an ML model of the study of a defect (r²SCAN, against HSE06's band edges) gives Be on Al's site in YAl7N8 in Cm (remark: further charges may be stable) a defect's formation energy in mid-gap, under the growth that favours it of 1.08 eV.
ML-r²SCAN+rVV10 predicts that triclinic C₁₇H₂₂O₅Te in P1 has a hole mass of 9.0 m_e.
ML-HSE06 predicts that H in an interstitial position in trigonal Tl₂HfO₃ in P3̄ (remark: further charges may be stable) has a transition level above valence band (+1/0) of 1.98 eV.
ML-r²SCAN gives CaYSi2Ni2C2 in P4/nmm a plasma frequency of 3.45 eV.
ML-r²SCAN gives Pt₇Cu/BeTe(110) an interface energy of 0.19 J/m².
ML-DD-RSH-CAM with spin-orbit coupling predicts that Na2Ca12Te3PtSe11 in Immm has an estimated band gap of 2.06 eV.
ML-r²SCAN+rVV10 gives monolayer Bi2Se3 on CoSi2(111) a unrelaxed work of separation of 0.40 J/m².
ML-r²SCAN predicts that orthorhombic Na₄Bi₃InS₈ in Fdd2 has a hole mass of 0.56 m_e.
ML-r²SCAN predicts that rhombohedral Sn₃Ta₄O₁₂F₂ in R3̄m has a shear modulus of 75 GPa.
ML-r²SCAN predicts that Ni₃Si/GaP(001) has an interface energy of 1.07 J/m².
ML-HSE06 gives a (010)-oriented triclinic NaLiSi₁₀O₂₁ surface in P1̄ (from the bulk band edges) an ionization energy of 8.74 eV.
ML-r²SCAN gives orthorhombic Ba₂Pd₂Ag in Immm a plasma frequency of 3.42 eV.